Calculated results with some random noise added

{"formula": "diamond cubic Si", "sg": "Fd-3m", "case": "Bi on Si's site next to interstitial Ni", "xc": "approximate HSE06", "complex binding energy for total charge +1 [eV]": 0.09}
{"formula": "bixbyite Y2O3", "case": "first-neighbour pair formed by the Zr-on-Y substitution and Zr at a site normally held by Y", "xc": "approximate HSE06", "charge-conserving binding energy for Zr_Y(0) + Zr_Y(0) → Zr_Y–Zr_Y(0) [eV]": 0.93}
{"formula": "monoclinic ZrO2", "case": "substitutional F on the O sublattice next to Ga at a Zr site", "xc": "approximate HSE06", "binding energy of the pair in charge state -2 [eV]": 1.51}
{"formula": "monoclinic HfO2", "sg": "P21/c", "case": "La occupying one Hf site paired with Lu substituting for Hf at nearest-neighbour distance", "xc": "approximate HSE06", "remark": "the host may rearrange around La_Hf–Lu_Hf(+2); the host may rearrange around La_Hf(+2)", "complex binding energy with E_F at the host's own trapped hole's level [eV]": 0.71}
{"formula": "monoclinic Ga2O3", "case": "Si on the Ga sublattice in the first coordination shell of Li at a site normally held by Ga", "xc": "approximate HSE06", "binding energy of the -1 complex [eV]": 1.05}
{"formula": "MoS2", "sg": "P63/mmc", "case": "N on the S site paired with a S vacancy carrying total charge +1, bulk 2H", "xc": "approximate r2SCAN", "remark": "In r2SCAN, at the highest saddle, a mostly empty level lies below the host's valence edge, so the defect may not quite hold this charge there", "diffusion barrier (within the (0 0 1) plane) [eV]": 3.05}
{"formula": "cubic BN", "case": "Si-on-B substitution with Mg at a site normally held by B as its nearest neighbour", "xc": "approximate HSE06", "remark": "at or just beyond a band edge in HSE06", "0/-2 charge-state transition energy above the VBM [eV]": 5.98}
{"formula": "α-quartz SiO2", "case": "C on O's site next to interstitial Cu", "xc": "approximate HSE06", "remark": "the host may rearrange around C_O–Cu_i(-3); C_O–Cu_i(-3) may not be converged; the host may rearrange around Cu_i(-1)", "energy released by the reaction C_O(-2) + Cu_i(-1) → C_O–Cu_i(-3) [eV]": -0.04}